Values estimated by a neural network for possibly hypothetical materials (not calculations)

ML-DFT-r2SCAN run on ScRh5Zn4 in P4/mmm, Rh and Sc on each other's sites, charge: 0 finished: ΔE for site exchange of a nearby atom pair = 1.25 eV
ML-DFT-r2SCAN run on NbCu3Se4 in P-43m, Cu_Nb + Nb_Cu antisite pair, charge: 0 finished: ΔE for site exchange of a nearby atom pair = 3.04 eV